# Neural-network predictions (not calculations)

## BaPdO2 in P21/c
ML-DFT (r2SCAN) results
total (electronic + ionic) dielectric constant: 15.7

## orthorhombic TiZn₂Si₃Ni₂Se₁₂ in #62
ML-r²SCAN+U and HSE06 results
total (electronic + ionic) dielectric constant: 9.6

## FrNaSr2La2H12 in C2/m
ML-DFT (r2SCAN) results
total (electronic + ionic) dielectric constant: 11.9

## rhombohedral RbNdO₂ in #166
ML-r²SCAN and r²SCAN+rVV10 results
total (electronic + ionic) dielectric constant: 16.1

## orthorhombic CsPrMo₂Se₈ in #49
ML-DFT (r2SCAN) results
total (electronic + ionic) dielectric constant: 11.1

## monoclinic Zn₅Hg₂Sb₂Br₂O₉ in #15
ML-r²SCAN and PBEsol+U results
total (electronic + ionic) dielectric constant: 10.2

## tetragonal CuGaAl₄Se₈ in #111
ML-DFT (r2SCAN) results
total (electronic + ionic) dielectric constant: 8.7

## trigonal LaAlIrO₆ in #163
ML-DFT (r2SCAN) results
total (electronic + ionic) dielectric constant: 22.6

## monoclinic MoSi₂O₇ in #11
ML-DFT (r2SCAN) results
total (electronic + ionic) dielectric constant: 6.7

## triclinic RhVO₄ in #2
ML-DFT (r2SCAN) results
total (electronic + ionic) dielectric constant: 17.7

## rhombohedral TiGeF₆ in #148
ML-r²SCAN+U and HSE06 results
total (electronic + ionic) dielectric constant: 21.8

## hexagonal RbCaBr₃ in #194
ML-r²SCAN and r²SCAN+rVV10 results
total (electronic + ionic) dielectric constant: 8.2